Estimates, from a fitted model

For each compound: ML-estimated band-gap energy [electronvolts]; ML-estimated volume per atom [Å³]; ML-estimated incompressibility [gigapascals]; ML-estimated static dielectric constant
In₅Ag₂BiSe₁₀ 1.13, 26.1, 41.0, 25
K₃NaSn₃Te₈ (space group P4/nbm) 1.22, 35.8, 14.8, 12
EuHgSe₄Sn 1.79, 28.7, 33.6, 15
AgBe₂InS₄ 2.94, 18.60, 78, 9
Na₂NiGeSe₄ 1.33, 23.8, 30.7, 13
BaIn₄Se₇ 2.08, 28.7, 32.8, 14
NaTaB₂O₅.₈Te₀.₂ 3.56, 11.92, 70, 13
Si₂Ag 0.95, 18.11, 87, 17
CdS₀.₃₈O₀.₆₂ 1.84, 18.47, 86, 11
Ba₂AsAlSe₅ 2.07, 28.9, 36.6, 15
CaZrO0.12S2.88 2.17, 21.4, 76, 40
Cu2Mn0.34Cd0.66GeS4 2.03, 19.76, 79, 10
Au₂Mo₃O₁₂ (space group P2₁/c) 2.22, 14.85, 33.2, 8
NaPSe₁₀Ta₂ 1.44, 25.9, 22.4, 11
Cd₂InAgSnS₆ 1.86, 23.8, 48.8, 11
KGd₂AgS₄ 2.34, 24.3, 55, 14
NiGa2Te4 0.56, 27.2, 33.9, 16
Li₀.₇₅Ag₀.₂₅SbS₂ 1.71, 22.1, 30.5, 34
PbCu₂SnSe₄ 0.98, 25.0, 42.5, 17
TlGe₆Te₁₀ (space group P3₂21) 0.85, 31.7, 23.3, 24
Nd₂TeS₆ 1.82, 23.7, 49.2, 15
La₂Al₄Sn₂O₁₁ 3.80, 11.65, 142, 25
Cs₃AgSi₃Se₈ 2.40, 32.1, 15.2, 7.6
Zn₀.₈₉Cd₀.₁₁O 2.92, 12.44, 134, 9
FePTe 0.31, 16.71, 115, 30
Zn₃PbF₈ 6.27, 12.68, 83, 13
Sr3Li6Nb1.7Sb0.3O11 4.07, 11.57, 93, 16
Cs3Ta2PTe11 0.86, 37.4, 15.3, 12
KCd₀.₈Cu₀.₂CO₃F (space group P-6m2) 3.98, 13.80, 59, 9
ScGaTeSe6 (space group P-31c) 1.26, 26.1, 30.1, 19
Zn₀.₈₆Na₀.₁₄O 3.19, 12.37, 117, 8
GeIrS₃ 1.61, 19.22, 60, 11